InY (space group Pm-3m) was studied in ML-DFT (r2SCAN), where its absorptive part of the interband relative permittivity at 3 eV equals 12. Within ML-DFT (r2SCAN), Cu5GeSi2 (space group P4/mmm) is found to have an absorptive part of the interband relative permittivity at 1.25 eV of 34. Ca3GeSe4 (space group P4/mmm) was studied in ML-r2SCAN+rVV10, where its predicted direct band gap with SOC equals 1.0 eV. Within ML-DFT (r2SCAN), RbZn13 (space group Fm-3c) is found to have a real relative permittivity (n² − k²) at 633 nm of -15. Within ML-DFT (r2SCAN), H8P4Si (space group P21/c) is found to have a vibrational Helmholtz free energy at 200 K of 155 meV atom⁻¹. Within ML-r2SCAN+U, CoO3Sn (space group Pnma) is found to have an E_form (SOC) of -1.6 eV atom⁻¹. Within ML-DFT (r2SCAN), Y6Sn2SN (space group Fm-3m) is found to have a wavelength at the reflectance minimum of 545 nm. Within ML-DFT (r2SCAN), AuErSn (space group P63mc) (remark: 4f moments left out) is found to have a total magnetic moment per atom of 0.00 μ_B/atom. Cu4MnPt2Zn (space group P4/mmm) was studied in ML-DFT (r2SCAN), where its highest plasma frequency ω_p in any direction equals 5.5 eV. Within ML-r2SCAN+rVV10, MgS4V2 (space group I4122) (calculated at 300 K) is found to have a coherences' conductivity κ_C as a percentage of total lattice thermal conductivity of 3. Within ML-hybrid DFT (HSE06), a native mercury interstitial (Hg_i) in HgO3Sb (space group I4/m) (remark: further charges may be stable) is found to have a transition level ε(0/1+) measured down from the CBM of 0.2 eV. Al3Au2Ca2Mg (space group Cm) was studied in ML-DFT (r2SCAN), where its optical absorption per unit volume of a small spherical particle in water between 700 and 1350 nm equals 6.7 μm²/μm³.